Learned estimates of DFT results for possibly hypothetical materials (not first-principles results):

When CaThN2 [R-3m] is calculated with ML-r2SCAN, the electron band mass is 0.51 mₑ.

When CsKFe2Te4 [C2] is calculated with ML-r2SCAN+rVV10, the electron band mass is 2.65 mₑ.

We ran ML-r2SCAN+U on Ca2CuO2Br2 [P4mm] and found that its electron band mass is 1.25 mₑ.

When Ba2Sr3P3H [P4_2nm] is calculated with ML-r2SCAN+rVV10, the electron band mass is 0.55 mₑ.

When Na3Sc(BO3)2 [P2_1/c] is calculated with ML-r2SCAN, the electron band mass is 0.68 mₑ.

We ran ML-r2SCAN+rVV10 on N13H16O4S [P21] and found that its electron band mass is 17.9 mₑ.

When Tl3Cu2CdF9 [Pm] is calculated with ML-r2SCAN, the electron band mass is 6.9 mₑ.

We ran ML-r2SCAN+rVV10 on AsSe2 [C2/m] and found that its electron band mass is 0.251 mₑ.

We ran ML-r2SCAN+U+rVV10 on CoW2Cl10 [Cc] and found that its electron band mass is 6.8 mₑ.

We ran ML-r2SCAN on C24H32N2NiO10 [P-1] and found that its electron band mass is 8.7 mₑ.

We ran ML-r2SCAN on Ta4Rh5Sb5 [I-4] and found that its electron band mass is 0.75 mₑ.

When CsAgGa2Cl8 [P-3] is calculated with ML-r2SCAN+rVV10, the electron band mass is 0.49 mₑ.

We ran ML-r2SCAN+rVV10 on BaRe2O8 [P-3m1] and found that its electron band mass is 2.29 mₑ.

When K3Ce3US8 [R-3m] is calculated with ML-r2SCAN+rVV10, the electron band mass is 7.2 mₑ.

When MgGeF6 [P312] is calculated with ML-r2SCAN, the electron band mass is 0.62 mₑ.

We ran ML-r2SCAN+U+rVV10 on NiGeF6·6H2O [P-1] and found that its electron band mass is 0.90 mₑ.